The following values are all machine-learning estimates of the named functional's results, rather than calculations or measurements. Some random noise has been added.

Note on an interstitial Cu atom adjacent to Ni substituting for Si in ZrSiO4 (I41/amd): pair stabilization energy (energy saved by combining two neutral defects into a neutral complex) with ML-estimated HSE06 is about 5.5 eV.
Result for the P monovacancy in GaP (F-43m) after capturing interstitial Fe, ML-estimated HSE06 level, defect-pair binding energy (all species neutral, positive for attraction): 2.5 eV.
For the neutral binding energy (referenced to the two isolated neutral defects, positive if pairing is favoured) for the Se_O substitutional defect paired with the F interstitial at nearest-neighbour distance in HfSiO4, the ML-estimated HSE06 value is about 1.2 eV.
For an empty Ga lattice site adjacent to Ba on the Ga sublattice in GaN, we find the ML-estimated HSE06 association energy (energy released on pairing, with all species neutral) to be 1.86 eV.
At the ML-estimated HSE06 level, the pair stabilization energy (energy saved by combining two neutral defects into a neutral complex) for the first-neighbour pair formed by one Li atom in place of a host Si atom and substitutional Bi on the Si site in zircon, ZrSiO4 is 6.18 eV.
The ML-estimated HSE06 value of the defect-pair binding energy (all species neutral, positive for attraction) for the Ag interstitial and an interstitial Nb atom in adjacent positions in the 3C-SiC lattice is about 2.7 eV.
For an interstitial Mn atom in the first coordination shell of F occupying one C site in SiC (P63mc) (remark: all defects neutral), the binding energy at the ML-estimated HSE06 level of theory is 3.5 eV.
Within ML-estimated HSE06, the defect binding energy (pair and separate parts all uncharged, positive means bound) for the nearest-neighbour configuration of Br on the F sublattice and Ni on the Ca sublattice in CaF2 comes to 0.7 eV.
Turning to an added O atom on top of the layer next to the Be_Te substitutional defect in monolayer MoTe2, the ML-estimated HSE06 neutral-pair binding energy (positive when the pair is more stable than its separate neutral parts) amounts to about 2.3 eV.
ML-estimated HSE06 predicts the defect-pair binding energy for the O vacancy adjacent to B on the Y sublattice in Y2O3 (Ia-3) (remark: all defects neutral) to be 1.4 eV.
Within ML-estimated HSE06, the neutral-pair binding energy (positive when the pair is more stable than its separate neutral parts) for the nearest-neighbour pair of Pt on the Sc sublattice and the Zr interstitial in Sc2O3 (Ia-3) comes to 5.1 eV.
For the neutral-state binding energy for monolayer WSe2 with Sb at a site normally held by Se sitting right next to an added Co atom on top of the layer, the ML-estimated HSE06 value is 1.79 eV.
For one Mo atom adsorbed on the sheet with one N atom adsorbed on the sheet as its nearest neighbour in monolayer MoSe2, the ML-estimated HSE06 pair binding strength (energy by which the neutral pair lies below its separate neutral constituents) is 3.0 eV.
The value we adopt for the ML-estimated HSE06 complex binding energy (sum of the two neutral formation energies minus that of the neutral pair) of one Hf atom in an interstitial position as a nearest neighbour of an extra B atom between lattice sites in HfSiO4 (I41/amd) is about 0.9 eV.
For the nearest-neighbour pair of the Cu adatom and the Re-on-Mo substitution in monolayer MoSe2 (remark: all defects neutral), ML-estimated HSE06 gives the pairwise binding energy as 0.8 eV.
The defect binding energy (pair and separate parts all uncharged, positive means bound) obtained with ML-estimated HSE06 for the 1NN complex of the Mo_i defect with a single Mo atom replacing Ga in zinc-blende GaP is 1.4 eV.
Estimated binding energy for a single As atom replacing N next to a single Sc interstitial in orthorhombic Si2N2O (remark: all defects neutral) (ML-estimated HSE06): 0.7 eV.
